{"formula": "Ca3Y2Sb4", "sg": "P212121", "xc": "ML-DFT-r2SCAN", "average electron effective mass [mₑ]": 0.73}
{"formula": "RbLaPo2", "sg": "No. 166", "xc": "ML-HSE06 with spin-orbit coupling where it matters, over all directions", "average electron effective mass [mₑ]": 0.57}
{"formula": "PbSbSe2I", "sg": "No. 12", "xc": "ML-r²SCAN+rVV10", "average electron effective mass [mₑ]": 0.260}
{"formula": "AgNi(SO4)2", "sg": "No. 147", "xc": "ML-r²SCAN+U", "average electron effective mass [mₑ]": 4.2}
{"formula": "Cs2CdI2F2", "sg": "No. 65", "xc": "ML-r²SCAN+rVV10", "average electron effective mass [mₑ]": 0.44}
{"formula": "Lu2MnO4", "sg": "No. 61", "xc": "ML-r²SCAN+U", "average electron effective mass [mₑ]": 0.47}
{"formula": "Ca2EuF6", "sg": "P21/c", "xc": "ML-DFT-r2SCAN", "average electron effective mass [mₑ]": 0.58}
{"formula": "ZrNbFeCoSnTe", "sg": "No. 160", "xc": "ML-r²SCAN+rVV10", "average electron effective mass [mₑ]": 1.38}